{"formula": "orthorhombic B3 W2 (111)", "sg": "#63", "xc": "ML-r2SCAN", "E_ads(F) from r2SCAN [eV]": -1.1}
{"formula": "film of hexagonal ZrNi3(0001) on tetragonal AgLaOS(001)", "xc": "ML-r²SCAN+rVV10 with HSE06 band edges", "remark": "this method failed a lab check", "electron injection barrier [eV]": 1.1}
{"formula": "tetragonal Ga4 Ge2 N17 Na1 P6", "sg": "#121", "xc": "ML-HSE06", "estimated band gap [eV]": 4.2}
{"formula": "SrInRuO6", "sg": "P-31c", "case": "(0001) surface, from the bulk band edges", "xc": "ML-HSE06", "valence band maximum below the vacuum level [eV]": 5.7}